A fitted model's guesses (not simulated directly)

compound, space group, system, method, remark, energy of formation for net charge +1 with the electron chemical potential at the VBM [eV]
MgCdTe2, R3m, "Zn on Mg's site, in the growth that favours it most", ML-r2SCAN+rVV10 with HSE06 band edges, further charges may be stable, 0.48
tetragonal YNbO4, "I41/a, No. 88", "F on the O site, in the growth that favours it most", ML-r2SCAN with HSE06 band edges, further charges may be stable, -3.02
Hg3ZnS4, P-43m, "Al on Zn's site, in the growth that favours it most", ML-r2SCAN+rVV10 with HSE06 band edges, further charges may be stable, -1.09
orthorhombic BaCu2Se2, -, "F on the Se site, in the growth that favours it most", ML-r2SCAN with HSE06 band edges, further charges may be stable, 1.38
monoclinic Y3Lu3ThMg2S13, "P2, No. 3", "P on the Th site, in the growth that favours it most", ML-r2SCAN with HSE06 band edges, further charges may be stable, 0.28
orthorhombic La2WO6, "P212121, No. 19", "H interstitial defect, in the growth that favours it most", ML-r2SCAN with HSE06 band edges, further charges may be stable, -2.44
Cu2SiSe3, Cc, "interstitial H, in the growth that favours it most", ML-r2SCAN with HSE06 band edges, further charges may be stable, 1.29
BaAl4O7, Pnma, "La on Ba's site, in the growth that favours it most", ML-r2SCAN with HSE06 band edges, further charges may be stable, -3.82
WMoO6, Amm2, "F on O's site, in the growth that favours it most", ML-r2SCAN with HSE06 band edges, further charges may be stable, -2.34
C5H3CdN5O2, P21/c, "F on O's site, in the growth that favours it most", ML-r2SCAN with HSE06 band edges, further charges may be stable, -0.04
rhombohedral Li8PbO6, "R-3, No. 148", "Se on the O site, in the growth that favours it most", ML-r2SCAN with HSE06 band edges, further charges may be stable, 1.88
Zr3Sn2Se8, C2/m, "Ga on Sn's site, in the growth that favours it most", ML-r2SCAN+rVV10 with HSE06 band edges, further charges may be stable, 0.43
tetragonal SrClF, "P4/nmm, No. 129", "Ba on the Sr site, in the growth that favours it most", ML-r2SCAN with HSE06 band edges, further charges may be stable, -0.96
Sr2GeSe4, Ama2, "interstitial H, in the growth that favours it most", ML-r2SCAN+rVV10 with HSE06 band edges, further charges may be stable, 0.09
ZnSiP2, I-42d, "Mo on P's site, in the growth that favours it most", ML-r2SCAN with HSE06 band edges, further charges may be stable, 2.20
CaSiP2, I-42d, "Ge on P's site, in the growth that favours it most", ML-r2SCAN with HSE06 band edges, further charges may be stable, 0.98
monoclinic BaZnGaF7, "P21/c, No. 14", "Gd on the Ba site, in the growth that favours it most", ML-r2SCAN with HSE06 band edges, further charges may be stable, -4.09
monoclinic FeH3C4PO4, "Cc, No. 9", "Al on the H site, in the growth that favours it most", ML-r2SCAN+rVV10 with HSE06 band edges, further charges may be stable, 2.66
monoclinic LuY3O6, "C2, No. 5", "Mg on the Y site, in the growth that favours it most", ML-r2SCAN with HSE06 band edges, further charges may be stable, 1.78
tetragonal ordered Mg0.75Zn0.25O, "P4/mmm, No. 123", "Dy on the Zn site, in the growth that favours it most", ML-r2SCAN with HSE06 band edges, further charges may be stable, -1.02
orthorhombic Ba4Si3O10, "Fmm2, No. 42", "Pr on the Ba site, in the growth that favours it most", ML-r2SCAN with HSE06 band edges, further charges may be stable, -3.94
monoclinic ordered CdSiAs0.5P1.5, "C2, No. 5", "H interstitial defect, in the growth that favours it most", ML-r2SCAN with HSE06 band edges, further charges may be stable, 0.54
monoclinic TiSnO4, "Cm, No. 8", "Ni on the Sn site, in the growth that favours it most", ML-r2SCAN with HSE06 band edges, further charges may be stable, 1.35
monoclinic GeSb4S7, "P21/m, No. 11", "H interstitial defect, in the growth that favours it most", ML-r2SCAN+rVV10 with HSE06 band edges, further charges may be stable, 0.12
monoclinic ordered CuGaSe0.5S1.5, "C2, No. 5", "Zn on the Cu site, in the growth that favours it most", ML-r2SCAN with HSE06 band edges, further charges may be stable, -0.43
orthorhombic Lu3AlO6, "Cmc21, No. 36", "O interstitial, in the growth that favours it most", ML-r2SCAN with HSE06 band edges, further charges may be stable, 1.89
tetragonal ordered Hf0.75Ti0.25O2, "I-42m, No. 121", "Ni on the Hf site, in the growth that favours it most", ML-r2SCAN with HSE06 band edges, further charges may be stable, 2.00
Zn3BeSe4, P-43m, "F on Se's site, in the growth that favours it most", ML-r2SCAN with HSE06 band edges, further charges may be stable, 0.70
monoclinic PbMo3O10, "P21/c, No. 14", "Mo vacancy, in the growth that favours it most", ML-r2SCAN with HSE06 band edges, further charges may be stable, 4.98
triclinic Zn4SiN4, "P-1, No. 2", "Si vacancy, in the growth that favours it most", ML-r2SCAN with HSE06 band edges, further charges may be stable, 5.01
HgAlAsSe, R3m, "Hg on Al's site, in the growth that favours it most", ML-r2SCAN+rVV10 with HSE06 band edges, further charges may be stable, 1.48
monoclinic WO(P2O7), "C2/m, No. 12", "vanadium on the W site, in the growth that favours it most", ML-r2SCAN+rVV10 with HSE06 band edges, further charges may be stable, 0.82